# Surrogate-model predictions for materials that may not exist (not simulated directly)

Crystal  Symmetry  Method  Remark  Result
ordered CoSn0.5Si0.5S2  P3121, trigonal  ML-r²SCANh  -  εs 27
La3Ni2IrO9  C2/c  ML-r²SCAN+U  -  average electron effective mass 5 m0
C24H19VO5Se  P1  ML-r²SCAN+rVV10  -  formation energy per atom -0.2 eV/atom
LuPt in contact with amorphous SiO2  -  ML-r2SCAN  a learned potential made the glass; this method failed a lab check  WF_eff 3.5 eV
Sc2NbGe2ClO9  P-1, triclinic  ML-r²SCAN+rVV10  -  shear modulus 51 GPa
Sc5MgSb6  C2/m, monoclinic  ML-r²SCAN+rVV10  -  estimated VBM–CBM gap 0.0 eV
Co2Sn9Bi12Se3  Pmn21  ML-r²SCAN+rVV10  without LO-TO splitting  highest Γ-point phonon frequency 224 1/cm
ordered Sr0.25Ca0.75F2  Pm-3m, cubic  ML-r2SCAN  -  average electron effective mass 0.6 m0